Estimated by a model fitted to DFT

ML-predicted HSE06 gives a nearest-neighbor pair of a Na atom at an interstitial site and substitutional S on the O sublattice in bixbyite In2O3 (Ia-3) a binding energy (Fermi level at mid-gap) of -0.41 eV.
ML-estimated HSE06 predicts that the P_Y-V_O pair in cubic Y2O3 (Ia-3) has a binding energy (positive if they attract) (P_Y(-2) + v_O(-1) → P_Y–v_O(-3)) of 1.98 eV.
surrogate HSE06 gives K substituting for Hf next to an empty Zr lattice site in HfZrO4 (Pc) (an ordered alloy) a binding energy (positive if they attract) (Fermi level at the host's own trapped hole's level) of 1.44 eV.
ML-estimated HSE06 predicts that the P monovacancy as a nearest neighbour of a single F atom replacing P in zinc-blende GaP has a binding energy (positive if they attract) (between neutral defects) of 1.47 eV.